NiPt on an a-ZrO2 substrate, with 4.5 interfacial O atoms per nm²; ML-r²SCAN (remark: a learned potential made the glass); unrelaxed work of separation 2.4 J/m²
film of Nb (110) on β-YF3-type YF3 (001); ML-r2SCAN+rVV10 (remark: this method failed a lab check); work of separation 1.0 J/m²
TiPd8 (space group I4/mmm), Pd migration by the vacancy mechanism, path: the easiest; ML-r2SCAN on a learned potential's paths; migration barrier 0.9 eV
crystalline Cd on an a-ZrO2 substrate, with 2 interfacial O atoms per nm²; ML-r²SCAN (remark: a learned potential made the glass; this method failed a lab check); effective work function 4.6 eV
monolayer HfSe2 on Pt(100); ML-r2SCAN+rVV10 with HSE06 band edges (remark: this method failed a lab check); electron barrier 0.5 eV
Sc2Si4O11 (space group C2), (223)-oriented surface; ML-r2SCAN+rVV10; ionization energy 7.6 eV
FeCoSr3O5 (space group Cm), (001)-oriented surface; ML-r²SCAN; ionization energy 2.7 eV
TlW on an a-ZrO2 substrate; ML-r²SCAN (remark: a learned potential made the glass); unrelaxed work of separation 0.5 J/m²